A fitted model's guesses for known or invented materials (not first-principles results).

formula, method, interfacial energy σ [J/m²]
YGa6 in contact with AlN(000-1), ML-r²SCAN, 1.53
RhIn in contact with c-BN(110), ML-r²SCAN, 3.74